Os2OBr8 (C2/m); ML-r2SCAN (remark: without LO-TO splitting); highest optical phonon frequency at Γ: 557 1/cm
TiZrAcBa2Rb3O9 (P2); ML-r2SCAN (remark: without LO-TO splitting); highest optical phonon frequency at Γ: 691 1/cm
VScO4 (I41/amd), H in an interstitial position; ML-DD-RSH-CAM (remark: further charges may be stable); (+/0) CTL above the VBM: 3.08 eV
C15 Rh2Y; ML-r2SCAN; modulus of rigidity (G): 68 GPa
Hg2Cd2AsI (C2/c), neutral Cd vacancy, in the cadmium-rich limit; ML-r²SCAN+rVV10; E_form: 1.07 eV
Hg2Ga4CaK8O17 (P-1); ML-r2SCAN; estimated band gap: 1.71 eV
LaBiSnS5 (Pbam), Rh on La's site, in the growth that favours it most; ML-r²SCAN with HSE06 band edges (remark: further charges may be stable); formation energy with the Fermi level at midgap: 1.69 eV
Na2IrAgH6 (P-3m1); ML-r2SCAN; bulk modulus: 29.1 GPa
(TeO2)0.63(Al2O3)0.212(ZrO2)0.158 glass; ML-r2SCAN (remark: a learned potential made the glass); DC dielectric constant: 14.3
I4/mcm BaTe2(100) on P63/mmc MoSe2(0001), fit 2; ML-r²SCAN+rVV10 with HSE06 band edges; valence band step from MoSe2 to BaTe2: 0.94 eV
InGaP2(110) contacted by TiCr2; ML-r²SCAN with HSE06 band edges (remark: this method failed a lab check); n-type SBH: 0.77 eV
LaFe3Ni14Ge2Ru (I-4m2); ML-r2SCAN; ħω_p: 2.67 eV
LaRu2(110) [Fd-3m]/TlF(100) [Pbcm] Schottky contact; ML-r²SCAN+rVV10 with HSE06 band edges (remark: this method failed a lab check); n-type SBH: 0.46 eV
La3Pd (Pnma); ML-r2SCAN; formation energy from the elements: -0.42 eV atom⁻¹
Li3YO4 (Pm-3n), (110) face; an ML model of the study of adsorption in HSE06 (starting from r²SCAN's structures); O adsorption energy (HSE06): 2.34 eV
LaNd3Al4O12 (Pm), (011) surface; ML-r2SCAN; E_surf: 1.66 J m-2
Ge23Sb12Te65 glass (at.%); ML-r²SCAN+rVV10 (remark: a learned potential made the glass); Young's modulus of elasticity: 21.9 GPa
Ba8Mg3ZnGa8 (P-3m1); ML-r2SCAN; ħω_p: 2.05 eV
4H SiC(0001)A on an Ag2ZnSiS4(010) [Pc] substrate; ML-r²SCAN+rVV10 (remark: this method failed a lab check); interfacial work of separation: 1.97 J m-2
Ga2S (Cmcm); ML-r²SCAN+D4; modulus of rigidity (G): 27.4 GPa
RhRb3I6 (C2/m); ML-r²SCAN+rVV10; mh*: 4.2 m₀
BaIr3Sn2 (P6/mmm); ML-r2SCAN; formation energy from the elements: -0.33 eV atom⁻¹
LiZn4 (R-3m), (0001) surface; ML-r2SCAN; vacuum work function: 3.52 eV
Cd0.9375Zn0.0625Te/CdTe interface, strained to Zn0.1875Cd0.8125Te (001); ML-HSE06 + spin-orbit coupling (remark: this method failed a lab check); valence band step from CdTe to Zn0.0625Cd0.9375Te: -0.01 eV
Th5La2O13 (P-6m2); ML-r²SCANh (remark: without LO-TO splitting); highest optical phonon frequency at Γ: 595 1/cm
ScBi2S4Br (C2/m); ML-r²SCAN+rVV10; CBM effective mass: 0.59 m₀
a-SiO2/a-HfO2 interface with V–Nb oxide interlayer (cation ratio 75:25); ML-r2SCAN (remark: a learned potential made the glass; this method failed a lab check; the HfO2 is largely crystalline); Vt shift: -0.245 V
RbCuO2 (Cmcm); ML-r²SCAN+U; modulus of rigidity (G): 15.2 GPa
PdV3 (P4/mmm); ML-r2SCAN; resistivity ρ at 300 K: 44.6 micro-ohm cm
PdN2S2 (C2/m); ML-r²SCAN+rVV10; CBM effective mass: 0.83 m₀
BAs(110) [F-43m] on a Pd4Se(100) [P-421c] substrate; ML-r²SCAN+rVV10 (remark: this method failed a lab check); interfacial work of separation: 2.68 J m-2
crystalline Nb3Ta/amorphous Al2O3 interface; ML-r2SCAN (remark: a learned potential made the glass); unrelaxed work of separation: 3.09 J m-2